- R$\bar{3}$m PdCoO$_{2}$(01$\bar{1}$5) with a R$\bar{3}$ MgTiO$_{3}$(0001) overlayer: ML-r²SCAN+rVV10 (remark: this method failed a lab check) separation work 1.76 J/m^2